* Ba2La2Zr3ZnGa4Ag6 [P4/mmm]: ML-r2SCAN ratio of absorption cross-section to particle volume for a small sphere suspended in water at wavelengths of 400 to 700 nm 19.3 μm²/μm³
* Na10Li2Fe3F20 [R-3m]: ML-r2SCAN+U+rVV10 magnetic moment 0.204 μ_B/atom